# Values estimated by a neural network for materials that may not exist

Compound; Space group; Case; Method; Result
RaCaBe3V2O10; Pm; calculated at 300 K; ML-DFT-r2SCAN; isotopically pure lattice thermal conductivity 2.33 W m-1 K-1
CsLuS2; P21/c; calculated at 300 K; ML-r2SCAN+rVV10; isotopically pure lattice thermal conductivity 1.46 W m-1 K-1
AlBiO3; P21/c; -; ML-DFT-r2SCAN; isotopically pure average lattice thermal conductivity at 300 K (r2SCAN, BTE) 2.83 W m-1 K-1
AgBr (silver bromide); Cmcm; calculated at 300 K; ML-DFT-r2SCAN; isotopically pure lattice thermal conductivity 0.51 W m-1 K-1
Ba2Sc2Se5; Pnma; temperature: 300; ML-DFT-r2SCAN; isotopically pure average lattice thermal conductivity at 300 K (r2SCAN, BTE) 1.20 W m-1 K-1
Rb2BaSiO4; P213; temperature: 300; ML-DFT-r2SCAN; isotopically pure average lattice thermal conductivity at 300 K (r2SCAN, BTE) 0.74 W m-1 K-1
ZnSnSbP; P212121; -; ML-DFT-r2SCAN; isotopically pure average lattice thermal conductivity at 300 K (r2SCAN, BTE) 12.8 W m-1 K-1
BaGa2Te4; I-4; at 300 K; ML-r2SCAN+rVV10; isotopically pure lattice thermal conductivity 0.99 W m-1 K-1
EuMg2Bi2; P-3m1; -; ML-r2SCAN+rVV10; isotopically pure average lattice thermal conductivity at 300 K (r2SCAN, BTE) 5.7 W m-1 K-1
NaScTi2O6; C2/c; at 300 K; ML-DFT-r2SCAN; isotopically pure lattice thermal conductivity 3.3 W m-1 K-1
Ag5Cu3HP4O16; C2/c; calculated at 300 K; ML-r2SCAN+U; isotopically pure lattice thermal conductivity 0.79 W m-1 K-1
Cd2AuInTe4; Pmn21; temperature: 300; ML-DFT-r2SCAN; isotopically pure average lattice thermal conductivity at 300 K (r2SCAN, BTE) 0.61 W m-1 K-1
ZnAlPS; Cc; at 300 K; ML-DFT-r2SCAN; isotopically pure lattice thermal conductivity 17.8 W m-1 K-1
GeTe (germanium telluride); Pnma; -; ML-r2SCAN+rVV10; isotopically pure average lattice thermal conductivity at 300 K (r2SCAN, BTE) 3.4 W m-1 K-1
TlAs2O6; P-31m; calculated at 300 K; ML-DFT-r2SCAN; isotopically pure lattice thermal conductivity 6.5 W m-1 K-1
Na3SbS3 (sodium thioantimonite); P213; calculated at 300 K; ML-DFT-r2SCAN; isotopically pure lattice thermal conductivity 0.64 W m-1 K-1
Li2La2NbF12; P-1; calculated at 300 K; ML-DFT-r2SCAN; isotopically pure lattice thermal conductivity 1.73 W m-1 K-1
NaCaBO3; Pc; -; ML-DFT-r2SCAN; isotopically pure average lattice thermal conductivity at 300 K (r2SCAN, BTE) 2.39 W m-1 K-1
Na6Ba2SrTe6; P-3m1; -; ML-r2SCAN+rVV10; isotopically pure average lattice thermal conductivity at 300 K (r2SCAN, BTE) 2.22 W m-1 K-1
Ba9Ta3Sb11Se3O3; P-1; -; ML-r2SCAN+rVV10; isotopically pure average lattice thermal conductivity at 300 K (r2SCAN, BTE) 1.14 W m-1 K-1
CuMgPtO4; Imma; calculated at 300 K; ML-DFT-r2SCAN; isotopically pure lattice thermal conductivity 28.4 W m-1 K-1
Ag2MnP2Se6; P-3; at 300 K; ML-r2SCAN+rVV10; isotopically pure lattice thermal conductivity 0.56 W m-1 K-1
PbMg23Zn8S32; Cmm2; calculated at 300 K; ML-DFT-r2SCAN; isotopically pure lattice thermal conductivity 5.1 W m-1 K-1
Mg2OS; Pmmn; calculated at 300 K; ML-DFT-r2SCAN; isotopically pure lattice thermal conductivity 9.3 W m-1 K-1
BaAu2Te2; Pnma; temperature: 300; ML-DFT-r2SCAN; isotopically pure average lattice thermal conductivity at 300 K (r2SCAN, BTE) 0.37 W m-1 K-1
ZnInGaTe2S2; C2; -; ML-r2SCAN+rVV10; isotopically pure average lattice thermal conductivity at 300 K (r2SCAN, BTE) 5.6 W m-1 K-1
TmBiTe3; R-3m; calculated at 300 K; ML-DFT-r2SCAN; isotopically pure lattice thermal conductivity 2.00 W m-1 K-1
La3SbO7; P-1; calculated at 300 K; ML-DFT-r2SCAN; isotopically pure lattice thermal conductivity 3.00 W m-1 K-1
Ga4GeSb2S; I-4; temperature: 300; ML-r2SCAN+rVV10; isotopically pure average lattice thermal conductivity at 300 K (r2SCAN, BTE) 9.3 W m-1 K-1
Ni4B6O12Se; I-43m; calculated at 300 K; ML-DFT-r2SCAN; isotopically pure lattice thermal conductivity 8.4 W m-1 K-1
Ca2La(CO3)3F; P21/m; at 300 K; ML-DFT-r2SCAN; isotopically pure lattice thermal conductivity 1.93 W m-1 K-1
KScSeS; R3m; -; ML-r2SCAN+rVV10; isotopically pure average lattice thermal conductivity at 300 K (r2SCAN, BTE) 4.7 W m-1 K-1